{"formula": "RbTeCl5", "sg": "Pbcm", "xc": "ML-r2SCAN", "remark": "without LO-TO splitting", "highest optical phonon frequency at Γ [cm^-1]": 336}
{"formula": "Cs2IrCl4F2", "sg": "C2/m", "xc": "ML-r2SCAN+rVV10", "effective mass of holes [m_e]": 6.0}
{"formula": "GaTe monolayer in contact with ZrC(100)", "xc": "ML-r2SCAN+rVV10 with HSE06 band edges", "remark": "this method failed a lab check", "Schottky barrier Φn [eV]": 0.49}
{"formula": "In", "sg": "I4/mmm", "case": "dilute Al solute", "xc": "ML-r2SCAN", "solution enthalpy referenced to the pure solute element [eV]": 0.55}
{"formula": "CoRuGaSi", "sg": "P4/nmm", "xc": "ML-r2SCAN", "Drude plasma frequency [eV]": 4.58}
{"formula": "La2NiOsO6", "sg": "P-1", "xc": "ML-r2SCAN", "predicted VBM–CBM gap [eV]": 0.32}
{"formula": "SrGa2MgSe5", "sg": "Pnma", "case": "carriers: electrons", "xc": "ML-HSE06 with spin-orbit coupling where it matters, over all directions", "electron effective mass [m_e]": 0.32}
{"formula": "Ti15Ir8O46", "sg": "Pmma", "xc": "ML-r2SCAN", "formation energy from the elements [eV per atom]": -2.47}
{"formula": "Co10P6Rh3Se48O6", "sg": "P6_322", "xc": "ML-HSE06", "predicted VBM–CBM gap [eV]": 0.60}
{"formula": "amorphous tantalum bismuth titanium barium oxide (Bi/(Ta+Bi+Ti+Ba) = 0.16, Ti/(Ta+Bi+Ti+Ba) = 0.12, Ba/(Ta+Bi+Ti+Ba) = 0.06)", "xc": "ML-r2SCAN+rVV10", "remark": "a learned potential made the glass", "tensile modulus [GPa]": 82}
{"formula": "NaCd4Ga5As4S6", "sg": "P-4m2", "xc": "ML-HSE06", "predicted VBM–CBM gap [eV]": 1.30}
{"formula": "LiHf5Ag3Bi2O15", "sg": "P2_1/c", "xc": "ML-PBEsol", "K0 [GPa]": 104}